Properties predicted by machine learning for possibly hypothetical materials.

ML-DFT-HSE06 run on Lu₂V₂O₇ [Fd-3m, #227], (310) surface, from the bulk band edges finished: E_vac − E_VBM = 6.13 eV
ML-DFT-r2SCAN run on Ba₆La₂W₃O₁₈ [R-3m, #166], (0001) surface, from the bulk band edges finished: E_vac − E_VBM = 4.57 eV
ML-DFT-HSE06 run on Cs3K2IF4 [P63mc], (21-30) surface, from the bulk band edges finished: E_vac − E_VBM = 4.77 eV
ML-r2SCAN+U run on Cs₂PuO₂Cl₄ [C2/m, #12], (130) surface, from the bulk band edges finished: E_vac − E_VBM = 6.73 eV
ML-DFT-HSE06 run on Ca₂Ge₃O₈ [C2/m, #12], (110) surface, from the bulk band edges finished: E_vac − E_VBM = 7.83 eV
ML-DFT-HSE06 run on BaUGeTe5 [Pcca], (121) surface, from the bulk band edges finished: E_vac − E_VBM = 5.11 eV
ML-DFT-r2SCAN run on TaON [P21/c], (100) surface, from the bulk band edges finished: E_vac − E_VBM = 7.38 eV
ML-DFT-HSE06 run on MoO₂(NO₃)₂ [P2₁/c, #14], (100) surface, from the bulk band edges finished: E_vac − E_VBM = 9.64 eV
ML-DFT-HSE06 run on In(ClO₃)₃ [P6₃, #173], (10-10) surface, from the bulk band edges finished: E_vac − E_VBM = 9.90 eV
ML-DFT-HSE06 run on Lu₂Ti₂O₇ [Cmc2₁, #36], (010) surface, from the bulk band edges finished: E_vac − E_VBM = 8.12 eV
ML-DFT-HSE06 run on Zn3InFeO6 [R3m], (11-20) surface, from the bulk band edges finished: E_vac − E_VBM = 6.46 eV
ML-DFT-HSE06 run on AuGeSbO6 [P42nm], (100) surface, from the bulk band edges finished: E_vac − E_VBM = 9.00 eV
ML-DFT-HSE06 run on CsCeSe₂ [P6₃/mmc, #194], (10-11) surface, from the bulk band edges finished: E_vac − E_VBM = 3.96 eV
ML-r2SCAN+U run on K₅MoO₄ [Pmn2₁, #31], (110) surface, from the bulk band edges finished: E_vac − E_VBM = 1.83 eV
ML-DFT-r2SCAN run on SiO₂ [P4₂/mnm, #136], (100) surface, from the bulk band edges finished: E_vac − E_VBM = 9.26 eV
ML-DFT-r2SCAN run on Be4Te3S [P-4m2], (110) surface, from the bulk band edges finished: E_vac − E_VBM = 5.49 eV
ML-DFT-HSE06 run on C12H10Br2FeN2O6 [P21/c], (110) surface, from the bulk band edges finished: E_vac − E_VBM = 5.36 eV
ML-DFT-HSE06 run on SiSe₂ [Ibam, #72], (121) surface, from the bulk band edges finished: E_vac − E_VBM = 6.30 eV
ML-DFT-r2SCAN run on BaSb₄O₁₁ [P6₃22, #182], (0001) surface, from the bulk band edges finished: E_vac − E_VBM = 5.70 eV
ML-DFT-r2SCAN run on Cs₄K₉Rb₃Tl₈I₁₆F₈ [R-3m, #166], (10-11) surface, from the bulk band edges finished: E_vac − E_VBM = 5.09 eV
ML-DFT-r2SCAN run on AlAs [P6₃mc, #186], (10-10) surface, from the bulk band edges finished: E_vac − E_VBM = 5.54 eV
ML-DFT-HSE06 run on Cs₂MgU₂Hg₂O₉ [I4/mmm, #139], (101) surface, from the bulk band edges finished: E_vac − E_VBM = 5.31 eV
ML-DFT-r2SCAN run on CaY₂Ag₂O₅ [P3m1, #156], (01-12) surface, from the bulk band edges finished: E_vac − E_VBM = 4.83 eV
ML-DFT-r2SCAN run on MgCl2 [Pa-3], (100) surface, from the bulk band edges finished: E_vac − E_VBM = 8.42 eV
ML-DFT-r2SCAN run on SnP2O7 [P-1], (100) surface, from the bulk band edges finished: E_vac − E_VBM = 9.37 eV
ML-r2SCAN+U run on CrTiNbO₆ [P4₂nm, #102], (100) surface, from the bulk band edges finished: E_vac − E_VBM = 7.50 eV
ML-DFT-HSE06 run on Li₂NiGeS₄ [Pc, #7], (010) surface, from the bulk band edges finished: E_vac − E_VBM = 6.67 eV
ML-r2SCAN+rVV10 run on Ga₂AlAs₃ [I-4m2, #119], (213) surface, from the bulk band edges finished: E_vac − E_VBM = 5.26 eV
ML-DFT-HSE06 run on TlSrAsS4 [P21/m], (001) surface, from the bulk band edges finished: E_vac − E_VBM = 5.61 eV
ML-DFT-r2SCAN run on K₄LiIrSn₉ [I4mm, #107], (100) surface, from the bulk band edges finished: E_vac − E_VBM = 3.61 eV
ML-DFT-HSE06 run on RhAsSe [Pna2₁, #33], (010) surface, from the bulk band edges finished: E_vac − E_VBM = 5.83 eV
ML-DFT-r2SCAN run on Sr₂GaO₃Cl [P4/nmm, #129], (100) surface, from the bulk band edges finished: E_vac − E_VBM = 4.79 eV